Machine-learning estimates, not calculations

Calculations on diffusion of boron-site hafnium via boron vacancies in zinc-blende BAs (doubly negative) with surrogate r2SCAN meta-GGA yield a migration barrier of 3.72 eV.
With ML-predicted HSE06 hybrid DFT, we obtain for tin on a lattice site neighboring interstitial nitrogen in Ge a binding energy (positive if they attract) (Sn_Ge(0) + N_i(-1) → Sn_Ge–N_i(-1)) of 0.08 eV.